non-crystalline Sr₀.₉₆Si₀.₀₄OxNy (N/(N+O) = 0.35) was studied in ML-r²SCAN+rVV10 (remark: a learned potential made the glass), where its density equals 4.2 g/cm³. Within ML-r²SCAN+rVV10, non-crystalline In₀.₇₉Zn₀.₁₂Ga₀.₀₉O₁.₄₄ (remark: a learned potential made the glass) is found to have a density of 6.7 g/cm³. non-crystalline As₁₄Sb₄₄Te₄₂ was studied in ML-r²SCAN+rVV10 (remark: a learned potential made the glass), where its density equals 5.9 g/cm³. non-crystalline Si₀.₆Y₀.₂₆Al₀.₁₄OxNy (N/(N+O) = 0.6) was studied in ML-r²SCAN+rVV10 (remark: a learned potential made the glass), where its density equals 3.6 g/cm³. amorphous Ge33Si27As9Bi31 was studied in ML-r²SCAN+rVV10 (remark: a learned potential made the glass), where its density equals 5.8 g/cm³. amorphous Zr65Y21Hf14 oxynitride with 27% N was studied in ML-r²SCAN+rVV10 (remark: a learned potential made the glass), where its density equals 6.1 g/cm³. amorphous Co38Ti32Al30 oxide was studied in ML-r²SCAN+rVV10 (remark: a learned potential made the glass), where its density equals 4.2 g/cm³. Within ML-r²SCAN+rVV10, non-crystalline As₉In₃₃S₁₁Se₄₇ (remark: a learned potential made the glass) is found to have a density of 5.2 g/cm³. Within ML-r²SCAN+rVV10, non-crystalline Ta₀.₄₁Al₀.₃₃La₀.₂₆O₁.₉₁ (remark: a learned potential made the glass) is found to have a density of 6.4 g/cm³. non-crystalline Ga₀.₅₇Sn₀.₂Zn₀.₁₉Zr₀.₀₄O₁.₅₂₅ was studied in ML-r²SCAN+rVV10 (remark: a learned potential made the glass), where its density equals 5.7 g/cm³. non-crystalline Zr₀.₃₃Al₀.₂₅Hf₀.₂₁Ti₀.₂₁O₁.₈₇₅ was studied in ML-r²SCAN+rVV10 (remark: a learned potential made the glass), where its density equals 5.6 g/cm³. amorphous Sn38Ge28In25Zn9 oxide was studied in ML-r²SCAN+rVV10 (remark: a learned potential made the glass), where its density equals 6.0 g/cm³. Within ML-r²SCAN+rVV10, non-crystalline Ge₀.₇₈Al₀.₁₆B₀.₀₆OxNy (N/(N+O) = 0.08) (remark: a learned potential made the glass) is found to have a density of 3.7 g/cm³. Within ML-r²SCAN+rVV10, non-crystalline Zr₀.₃₆Hf₀.₃₆Mg₀.₂₈OxNy (N/(N+O) = 0.63) (remark: a learned potential made the glass) is found to have a density of 6.8 g/cm³. a-Al₁₁Nb₇₄W₁₅ was studied in ML-DFT-r2SCAN (remark: a learned potential made the glass), where its density equals 9.2 g/cm³. Within ML-r²SCAN+rVV10, non-crystalline Te₀.₄₅Ti₀.₂₃Ge₀.₂₃Nb₀.₀₉O₂.₀₄₅ (remark: a learned potential made the glass) is found to have a density of 4.8 g/cm³. Within ML-r²SCAN+rVV10, non-crystalline Si₀.₆₅Al₀.₃P₀.₀₅O₁.₈₇₅ (remark: a learned potential made the glass) is found to have a density of 2.4 g/cm³. Within ML-r²SCAN+rVV10, non-crystalline La₀.₈₅Si₀.₁₅O₁.₅₇₅ (remark: a learned potential made the glass) is found to have a density of 5.9 g/cm³. a-B₁₇Fe₆₀Hf₁₅Ni₈ was studied in ML-DFT-r2SCAN (remark: a learned potential made the glass), where its density equals 9.3 g/cm³. Within ML-DFT-r2SCAN, amorphous Zn57La35Ti8 (remark: a learned potential made the glass) is found to have a density of 6.5 g/cm³. non-crystalline Hf₀.₈₉La₀.₀₇Al₀.₀₄O₁.₉₄₅ was studied in ML-r²SCAN+rVV10 (remark: a learned potential made the glass), where its density equals 9.1 g/cm³. Within ML-DFT-r2SCAN, a-Cu₅Fe₄₄Ni₅₁ (remark: a learned potential made the glass) is found to have a density of 8.4 g/cm³. non-crystalline Bi₅₆S₂₆Se₁₈ was studied in ML-r²SCAN+rVV10 (remark: a learned potential made the glass), where its density equals 6.7 g/cm³. amorphous Bi44Zr40Ge16 oxide was studied in ML-r²SCAN+rVV10 (remark: a learned potential made the glass), where its density equals 6.7 g/cm³.